Machine-learning estimates, not calculations

| Compound | Functional | Remark | Work of separation per unit area [J m-2] |
|---|---|---|---|
| C2/m NbTe2(10-1) on I41/a CaMoO4(001) | ML-estimated r2SCAN+rVV10 | this method failed a lab check: work of separation | 0.3 |
| tetragonal NbAs (101)/cubic TiW (111) [bcc (111)] interface | ML-estimated r2SCAN+rVV10 | - | 3.6 |
| cubic Nb3Sn (100)/marcasite-type CuSe2 (010) interface | ML-estimated r2SCAN+rVV10 | - | 3.3 |
| rhombohedral B (10-11)/tetragonal PbTiO3 (100) interface | ML-estimated r2SCAN+rVV10 | - | 2.4 |